Approximate values: calculated results with some random noise added.

The approximate HSE06+SOC prediction for the valence band discontinuity ΔE<sub>v</sub> (positive if higher in In<sub>0.375</sub>Al<sub>0.0625</sub>Ga<sub>0.5625</sub>As<sub>0.1875</sub>P<sub>0.0625</sub>Sb<sub>0.75</sub>) of the interface of In<sub>0.375</sub>Al<sub>0.0625</sub>Ga<sub>0.5625</sub>As<sub>0.1875</sub>P<sub>0.0625</sub>Sb<sub>0.75</sub> with AlP<sub>1−x</sub>Sb<sub>x</sub> (x = 0.875), strained to GaSb (110) is 0.3 eV.
This section concerns the barium-lanthanum pair (Ba<sub>Hf</sub>–La<sub>Hf</sub>) in baddeleyite-type HfO<sub>2</sub> (remark: the host may rearrange around Ba_Hf–La_Hf(0); the host may rearrange around Ba_Hf(0)), whose complex binding energy (neutral pair from neutral constituents, isolated defects minus complex) in approximate HSE06 is 0.06 eV.
Based on approximate r²SCAN, the energy of segregation to the interface from within Si<sub>0.5</sub>Ge<sub>0.5</sub> for substitutional Al on Ge or Si sites at the Si<sub>0.5</sub>Ge<sub>0.5</sub>/Si(001) interface (1.69×10¹⁴ per cm²) (remark: the alloy is an ordered stand-in) is estimated at about 0.1 eV.
[approximate HSE06] The complex binding energy (neutral pair from neutral constituents, isolated defects minus complex) for interstitial F next to interstitial O in diamond-cubic Ge (Fd-3m) is 0.69 eV.
Density functional theory with approximate PBE0 puts the (0/-1) acceptor level above the valence band for Hf on Y's site next to N on O's site in cubic Y2O3 (Ia-3) at 5.89 eV.
We consider Cl<sub>i</sub> diffusion in cubic indium oxide (In<sub>2</sub>O<sub>3</sub>) (Ia-3, bixbyite, q=+1), for which the approximate r²SCAN 3D migration energy barrier E<sub>m</sub> is 1.76 eV.
As for Ni migration by the interstitial mechanism in ZrO2 (P21/c, monoclinic, charge +2) (remark: At the highest saddle the closed shell isn't the lowest electronic state; If the spin changes on the way, to 2 unpaired electrons, the barrier in r2SCAN could be as low as 3.06 eV; If the spin changes on the way, to 2 unpaired electrons, the barrier in HSE06 could be as low as 2.79 eV), the E<sub>m</sub> in the (1 0 0) plane with approximate HSE06 comes out at about 3.23 eV.
Property: (+1/0) donor level above the valence band; system: the magnesium-titanium pair (Mg<sub>In</sub>–Ti<sub>In</sub>) in bixbyite In<sub>2</sub>O<sub>3</sub>; approximate PBE0 value: 0.77 eV.
The entry for C substituting for Si on the film side of the interface between Si and amorphous Ni<sub>0.50</sub>Si<sub>0.50</sub> (sample 3, site 2, coordinated by 3 Ni and 2 Si) records the approximate HSE06+SOC segregation energy relative to the bulk as about 1.4 eV.
The complex binding energy (neutral pair from neutral constituents, isolated defects minus complex) that approximate HSE06 assigns to Sc on Ga's site next to Zn on Ga's site in wurtzite GaN (P63mc) is about 0.32 eV.
Based on approximate r²SCAN+rVV10 with HSE06 band edges, the conduction band discontinuity ΔE<sub>c</sub> (positive if higher in phosphorene) for a vertical phosphorene/PbBi<sub>2</sub>Te<sub>4</sub> heterostructure of monolayers is estimated at 1.49 eV.
The approximate r²SCAN value of the (+2/+1) double donor level above the valence band for Se on Si's site next to Se on Si's site in diamond cubic Si (Fd-3m) is about 0.25 eV.
The approximate r²SCAN segregation free energy at grain boundaries (ΔF<sub>seg</sub>) for the Ag host with Ta solute at T = 500 K is about 0.0 eV.
Entry for MgTi<sub>2</sub>O<sub>5</sub>(001) covered by CdCl<sub>2</sub>(0001): approximate r²SCAN+rVV10 with HSE06 band edges conduction band discontinuity ΔE<sub>c</sub> (positive if higher in CdCl<sub>2</sub>) = -0.15 eV.
